amorphous Sc0.9P0.1O1.6 on a 4H-SiC substrate
functional: ML-r2SCAN with hybrid band edges
remark: a learned potential made the glass; this method failed a lab check
CBO (Sc0.9P0.1O1.6 minus 4H-SiC): 0.98 eV

amorphous Al0.5Si0.5O0.39N0.91 on a 1L MoS2 substrate
functional: ML-r2SCAN with hybrid band edges
remark: a learned potential made the glass; this method failed a lab check
CBO (Al0.5Si0.5O0.39N0.91 minus MoS2): 1.89 eV

amorphous Al0.8Hf0.2O0.97N0.42 on a Si substrate
functional: ML-r2SCAN with hybrid band edges
remark: a learned potential made the glass; this method failed a lab check
CBO (Al0.8Hf0.2O0.97N0.42 minus Si): 1.21 eV

amorphous Ta0.5Si0.5O1.64N0.41 on a GaN substrate
functional: ML-r2SCAN with hybrid band edges
remark: a learned potential made the glass; this method failed a lab check
CBO (Ta0.5Si0.5O1.64N0.41 minus GaN): 1.56 eV

amorphous Nb0.6Zr0.4O2.3 on a GaN substrate
functional: ML-r2SCAN with hybrid band edges
remark: a learned potential made the glass; this method failed a lab check
CBO (Nb0.6Zr0.4O2.3 minus GaN): 0.90 eV

amorphous Nb0.7Ga0.3O2.2 on a GaN substrate
functional: ML-r2SCAN with hybrid band edges
remark: a learned potential made the glass; this method failed a lab check
CBO (Nb0.7Ga0.3O2.2 minus GaN): 1.03 eV

amorphous In0.6Si0.4O1.46N0.16 on a 1L WS2 substrate
functional: ML-r2SCAN with hybrid band edges
remark: a learned potential made the glass; this method failed a lab check
CBO (In0.6Si0.4O1.46N0.16 minus WS2): -0.33 eV

amorphous Hf0.6In0.4O1.8 on a GaN substrate
functional: ML-r2SCAN with hybrid band edges
remark: a learned potential made the glass; this method failed a lab check
CBO (Hf0.6In0.4O1.8 minus GaN): 0.15 eV

amorphous Si0.6Hf0.4O1.71N0.19 on monolayer MoS2
functional: ML-r2SCAN with hybrid band edges
remark: a learned potential made the glass; this method failed a lab check
CBO (Si0.6Hf0.4O1.71N0.19 minus MoS2): 2.49 eV

amorphous Al0.9Ca0.1O1.45 on GaN
functional: ML-r2SCAN with hybrid band edges
remark: a learned potential made the glass; this method failed a lab check
CBO (Al0.9Ca0.1O1.45 minus GaN): 2.48 eV

amorphous Mg2Y2O5 on a Ga2AsSb substrate
functional: ML-r2SCAN with hybrid band edges
remark: a learned potential made the glass; this method failed a lab check
CBO (Mg2Y2O5 minus Ga2AsSb): 2.23 eV

amorphous Ti0.8As0.2O2.1 on a Ge substrate
functional: ML-r2SCAN with hybrid band edges
remark: a learned potential made the glass; this method failed a lab check
CBO (Ti0.8As0.2O2.1 minus Ge): 1.31 eV